Estimated by a model fitted to DFT

According to ML-predicted r²SCAN+rVV10, Cmcm Pd3S(001) on Pm-3m PdCu3(110) has a work of separation of 3.24 J/m².